| crystal | method | remark | electron barrier [eV] |
|---|---|---|---|
| FeB4/AlN(0001) metal-semiconductor junction | ML-r2SCAN with HSE06 band edges | this method failed a lab check | 2.44 |
| GdSi2/GaN(0001) metal-semiconductor junction | ML-r2SCAN with HSE06 band edges | this method failed a lab check; 4f levels left out | 0.54 |
| YB12/Ge(100) metal-semiconductor junction | ML-r2SCAN with HSE06 band edges | this method failed a lab check | 0.49 |
| Nb3Ge on c-BN(001) | ML-r2SCAN with HSE06 band edges | this method failed a lab check | 3.45 |
| Yb3Ge5/diamond(110) metal-semiconductor junction | ML-r2SCAN with HSE06 band edges | this method failed a lab check | 4.15 |
| Mo2B/SiGe(100) metal-semiconductor junction | ML-r2SCAN with HSE06 band edges | this method failed a lab check | 0.64 |
| RhSn2 on ZnSe(001) | ML-r2SCAN with HSE06 band edges | this method failed a lab check | 1.15 |
| Ni2B/O-terminated diamond(110) metal-semiconductor junction | ML-r2SCAN with HSE06 band edges | this method failed a lab check | 3.22 |
| YC2/GaN(000-1) metal-semiconductor junction | ML-r2SCAN with HSE06 band edges | this method failed a lab check | 0.69 |
| PtTe2/InGaAs2(110) metal-semiconductor junction | ML-r2SCAN with HSE06 band edges | this method failed a lab check | 0.10 |
| ScPt3/GaAs(110) metal-semiconductor junction | ML-r2SCAN with HSE06 band edges | this method failed a lab check | 0.57 |
| ZrNi/O-terminated diamond(100) metal-semiconductor junction | ML-r2SCAN with HSE06 band edges | this method failed a lab check | 3.30 |